compound & symmetry & case & functional & remark & result \\
\hline
amorphous 51.2SnO$_2$–12.5Ga$_2$O$_3$–12.5In$_2$O$_3$–23.8GeO$_2$ (mol%) & - & - & ML-r2SCAN+rVV10 & a learned potential made the glass & Young's modulus 112 GPa \\
film of TiN(001) on Sr-terminated SrSnO$_3$(010) & - & - & ML-r2SCAN+rVV10 with HSE06 band edges & - & electron barrier -0.36 eV \\
CuInGe2P4 & Pc & (010) surface, from the bulk band edges & ML-HSE06 & - & ionization energy 5.26 eV \\
amorphous Sc77Sn17Zr6 oxide & - & - & ML-r2SCAN with HSE06's shift & a learned potential made the glass; this method failed a lab check & predicted Tauc gap 4.81 eV \\